# Values estimated by a neural network for possibly hypothetical materials

[ML-DFT-r2SCAN] LiIrSe2 in P4/nmm, No. 129: mean electron effective mass = 0.33 electron masses
[ML-DFT-r2SCAN] HoBi2O4Cl in P4/mmm: mean electron effective mass = 0.29 electron masses
[ML-r2SCAN+rVV10] SrHgSnS4 in Pnn2, No. 34: mean electron effective mass = 0.38 electron masses
[ML-HSE06 with spin-orbit coupling where it matters, over all directions] TiSn15S32 in R-3m, carriers: electrons: mean electron effective mass = 0.54 electron masses
[ML-r2SCAN+rVV10] C8H6F3N5O2 in P-1, No. 2: mean electron effective mass = 7.0 electron masses
[ML-r2SCAN+rVV10] C16H13ClO3 in P-1, No. 2: mean electron effective mass = 8.2 electron masses
[ML-DFT-r2SCAN] Cu4Hf7S16 in R3m, No. 160: mean electron effective mass = 0.48 electron masses
[ML-r2SCAN+U] AlMnNiO6 in P42nm: mean electron effective mass = 2.21 electron masses
[ML-DFT-r2SCAN] LuScAl2O6 in Ibca, No. 73: mean electron effective mass = 1.07 electron masses
[ML-DFT-r2SCAN] LiMgIrO4 in Imma, No. 74: mean electron effective mass = 4.4 electron masses
[ML-r2SCAN+rVV10] B7H8BiBr3Te in P21/c, No. 14: mean electron effective mass = 1.55 electron masses
[ML-DFT-r2SCAN] EuCdB5O10 in P21/c, No. 14: mean electron effective mass = 31 electron masses
[ML-r2SCAN+U] Zn4FeRuO7 in C2/m, No. 12: mean electron effective mass = 6.7 electron masses
[ML-DFT-r2SCAN] SrYAlTiO6 in P21, No. 4: mean electron effective mass = 2.8 electron masses
[ML-DFT-r2SCAN] La2UN4 in Pbam: mean electron effective mass = 2.9 electron masses
[ML-DFT-r2SCAN] SrCaCuF6 in P-31c: mean electron effective mass = 48 electron masses
[ML-DFT-r2SCAN] AgBiO(CrO4) in C2/c, No. 15: mean electron effective mass = 1.98 electron masses
[ML-r2SCAN+rVV10] Ca6RhN2Br3 in C2/m, No. 12: mean electron effective mass = 1.81 electron masses
[ML-r2SCAN+U] ZnPtGeO4 in Pnma, No. 62: mean electron effective mass = 0.44 electron masses
[ML-r2SCAN+rVV10] RbCsAg2Cl4 in I222: mean electron effective mass = 0.50 electron masses
[ML-DFT-r2SCAN] CsReO4 in I41/a: mean electron effective mass = 3.4 electron masses
[ML-DFT-r2SCAN] Be2SnF8 in Pbam, No. 55: mean electron effective mass = 0.91 electron masses
[ML-DFT-r2SCAN] Ag2MgSiS4 in I-42m, No. 121: mean electron effective mass = 0.261 electron masses
[ML-DFT-r2SCAN] AuRu(PO4)2 in C2/c: mean electron effective mass = 3.4 electron masses